Neural-network predictions for materials that may not exist (not first-principles results):

monoclinic La<sub>2</sub>RuSi<sub>2</sub> (C2/m) | ML-r2SCAN | elastic constant (C13): 42 GPa
PHf8I2 (P-1) | ML-r2SCAN | elastic constant (C13): 36 GPa
AgTaWO6 (P-31c) | ML-r2SCAN | elastic constant (C13): 45 GPa
rhombohedral Sc<sub>2</sub>NiCu<sub>3</sub> (R-3m) | ML-r2SCAN | elastic constant (C13): 88 GPa
hexagonal GePdNi (P-62m) | ML-r2SCAN | elastic constant (C13): 158 GPa
orthorhombic V<sub>6</sub>CrNb (Cmmm) | ML-r2SCAN | elastic constant (C13): 118 GPa
monoclinic Y<sub>6</sub>BiSn<sub>5</sub> (C2/m) | ML-r2SCAN+rVV10 | elastic constant (C13): 43 GPa
orthorhombic AsTe<sub>2</sub> (Cmc2<sub>1</sub>) | ML-r2SCAN+rVV10 | elastic constant (C13): 19 GPa
Nb2CuPd3 (R-3m) | ML-r2SCAN | elastic constant (C13): 129 GPa
rhombohedral CoNiPt<sub>2</sub> (R3m) | ML-r2SCAN | elastic constant (C13): 142 GPa
monoclinic Sb<sub>10</sub>H<sub>16</sub>Br<sub>6</sub>In<sub>2</sub>P<sub>2</sub> (Pm) | ML-r2SCAN+rVV10 | elastic constant (C13): 8 GPa
monoclinic Ca<sub>2</sub>Sc<sub>3</sub>Rh<sub>2</sub> (C2/m) | ML-r2SCAN | elastic constant (C13): 35 GPa
rhombohedral Pd<sub>3</sub>S<sub>8</sub> (R-3) | ML-r2SCAN+rVV10 | elastic constant (C13): 56 GPa
orthorhombic ScZr<sub>2</sub>PdV<sub>2</sub>Al<sub>3</sub> (Amm2) | ML-r2SCAN | elastic constant (C13): 87 GPa
triclinic ZnAuF<sub>6</sub> (P-1) | ML-r2SCAN | elastic constant (C13): 28 GPa
monoclinic Ba<sub>6</sub>AlIr<sub>2</sub>O<sub>12</sub> (C2/m) | ML-r2SCAN | elastic constant (C13): 72 GPa